Within an ML model of a dielectric-dependent hybrid+SOC, the β-Al1.5In0.5O3/β-Al1.25Ga0.75O3 heterojunction, strained to β-Ga2O3 (−201) (remark: this method failed a lab check) is found to have a conduction-band offset (β-Al1.25Ga0.75O3 minus β-Al1.5In0.5O3) of 0.02 eV. Within an ML model of a dielectric-dependent hybrid+SOC, β-Al0.5In0.5GaO3/β-Al0.75Ga1.25O3 on β-AlGaO3(−201) (remark: this method failed a lab check) is found to have a conduction-band offset (β-Al0.75Ga1.25O3 minus β-Al0.5In0.5GaO3) of 0.63 eV. Within an ML model of a dielectric-dependent hybrid+SOC, the β-Al0.25In0.25Ga1.5O3/β-Al0.75Ga1.25O3 heterojunction, strained to β-Al1.25In0.25Ga0.5O3 (010) (remark: this method failed a lab check) is found to have a conduction-band offset (β-Al0.75Ga1.25O3 minus β-Al0.25In0.25Ga1.5O3) of 0.84 eV. β-AlGaO3/β-Al1.5Ga0.5O3 on β-Al1.5In0.25Ga0.25O3(010) was studied in an ML model of a dielectric-dependent hybrid+SOC (remark: this method failed a lab check), where its conduction-band offset (β-Al1.5Ga0.5O3 minus β-AlGaO3) equals 0.40 eV. the silver niobate/lead titanate heterojunction, strained to LSAT (001) was studied in an ML model of a dielectric-dependent hybrid+SOC (remark: this method failed a lab check), where its conduction-band offset (PbTiO3 minus AgNbO3) equals 0.54 eV. Within an ML model of a dielectric-dependent hybrid+SOC, the SrZr0.25Sn0.75O3/silver niobate heterojunction, strained to BaTiO3 (001) (remark: this method failed a lab check) is found to have a conduction-band offset (AgNbO3 minus SrZr0.25Sn0.75O3) of -1.91 eV. Within an ML model of a dielectric-dependent hybrid+SOC, the La0.5Y0.5InO3/lanthanum scandate heterojunction, strained to SrHfO3 (001) (remark: this method failed a lab check) is found to have a conduction-band offset (LaScO3 minus La0.5Y0.5InO3) of 1.24 eV. Within an ML model of a dielectric-dependent hybrid+SOC, the barium germanate/BaHf0.5Sn0.5O3 heterojunction, strained to Ba0.5Pb0.5Hf0.5Ti0.5O3 (001) (remark: this method failed a lab check) is found to have a conduction-band offset (BaHf0.5Sn0.5O3 minus BaGeO3) of 3.95 eV. the strontium zirconate/potassium niobate heterojunction, strained to La0.5Bi0.5Al0.25In0.75O3 (001) was studied in an ML model of a dielectric-dependent hybrid+SOC (remark: this method failed a lab check), where its conduction-band offset (KNbO3 minus SrZrO3) equals -2.56 eV. the β-AlGaO3/β-Al1.5In0.5O3 heterojunction, strained to β-Al0.5Ga1.5O3 (001) was studied in an ML model of a dielectric-dependent hybrid+SOC (remark: this method failed a lab check), where its conduction-band offset (β-Al1.5In0.5O3 minus β-AlGaO3) equals -0.15 eV. the potassium niobate/LaGa0.75Sc0.25O3 heterojunction, strained to YAl0.25Lu0.75O3 (001) was studied in an ML model of a dielectric-dependent hybrid+SOC (remark: this method failed a lab check), where its conduction-band offset (LaGa0.75Sc0.25O3 minus KNbO3) equals 3.42 eV. Within an ML model of a dielectric-dependent hybrid+SOC, the β-Al1.25Ga0.75O3/β-Al0.5Ga1.5O3 heterojunction, strained to β-AlIn0.25Ga0.75O3 (−201) (remark: this method failed a lab check) is found to have a conduction-band offset (β-Al0.5Ga1.5O3 minus β-Al1.25Ga0.75O3) of -0.70 eV. Within an ML model of a dielectric-dependent hybrid+SOC, the BiGaO3/Sr0.5Pb0.5TiO3 heterojunction, strained to LaScO3 (001) (remark: this method failed a lab check) is found to have a conduction-band offset (Sr0.5Pb0.5TiO3 minus BiGaO3) of -0.24 eV. Within an ML model of a dielectric-dependent hybrid+SOC, K0.5Na0.5Ta0.75Sb0.25O3/NaTa0.5Sb0.5O3 on KTaO3(001) (remark: this method failed a lab check) is found to have a conduction-band offset (NaTa0.5Sb0.5O3 minus K0.5Na0.5Ta0.75Sb0.25O3) of 0.49 eV. the LaAl0.25Sc0.75O3/BaHf0.25Sn0.75O3 heterojunction, strained to SrSnO3 (001) was studied in an ML model of a dielectric-dependent hybrid+SOC (remark: this method failed a lab check), where its conduction-band offset (BaHf0.25Sn0.75O3 minus LaAl0.25Sc0.75O3) equals -2.00 eV. the Sr0.5Pb0.5Ti0.75Ge0.25O3/SrTi0.25Ge0.75O3 heterojunction, strained to LaAl0.75Sc0.25O3 (001) was studied in an ML model of a dielectric-dependent hybrid+SOC (remark: this method failed a lab check), where its conduction-band offset (SrTi0.25Ge0.75O3 minus Sr0.5Pb0.5Ti0.75Ge0.25O3) equals 0.60 eV. Within an ML model of a dielectric-dependent hybrid+SOC, the NaTa0.5Sb0.5O3/K0.5Ag0.5NbO3 heterojunction, strained to LaGaO3 (001) (remark: this method failed a lab check) is found to have a conduction-band offset (K0.5Ag0.5NbO3 minus NaTa0.5Sb0.5O3) of -1.72 eV. β-In0.25Ga1.75O3/β-Al1.25Ga0.75O3 on β-Ga2O3(001) was studied in an ML model of a dielectric-dependent hybrid+SOC (remark: this method failed a lab check), where its conduction-band offset (β-Al1.25Ga0.75O3 minus β-In0.25Ga1.75O3) equals 1.25 eV. Within an ML model of a dielectric-dependent hybrid+SOC, KTaO3/Ca0.5Pb0.5Sn0.5Ti0.5O3 on SrTiO3(001) (remark: this method failed a lab check) is found to have a conduction-band offset (Ca0.5Pb0.5Sn0.5Ti0.5O3 minus KTaO3) of 0.90 eV. Within an ML model of a dielectric-dependent hybrid+SOC, the sodium antimonate/calcium stannate heterojunction, strained to LaAlO3 (001) (remark: this method failed a lab check) is found to have a conduction-band offset (CaSnO3 minus NaSbO3) of 1.68 eV. the PbSn0.75Ti0.25O3/Ba0.5Sr0.5HfO3 heterojunction, strained to GdScO3 (001) was studied in an ML model of a dielectric-dependent hybrid+SOC (remark: this method failed a lab check), where its conduction-band offset (Ba0.5Sr0.5HfO3 minus PbSn0.75Ti0.25O3) equals 1.66 eV. the KTa0.5Sb0.5O3/Sr0.5Pb0.5TiO3 heterojunction, strained to K0.5Na0.5Nb0.5Sb0.5O3 (001) was studied in an ML model of a dielectric-dependent hybrid+SOC (remark: this method failed a lab check), where its conduction-band offset (Sr0.5Pb0.5TiO3 minus KTa0.5Sb0.5O3) equals -1.15 eV. the LaSc0.75Lu0.25O3/lanthanum scandate heterojunction, strained to BaHf0.75Sn0.25O3 (001) was studied in an ML model of a dielectric-dependent hybrid+SOC (remark: this method failed a lab check), where its conduction-band offset (LaScO3 minus LaSc0.75Lu0.25O3) equals -0.17 eV. the strontium stannate/potassium tantalate heterojunction, strained to Ba0.5Sr0.5TiO3 (001) was studied in an ML model of a dielectric-dependent hybrid+SOC (remark: this method failed a lab check), where its conduction-band offset (KTaO3 minus SrSnO3) equals -0.36 eV.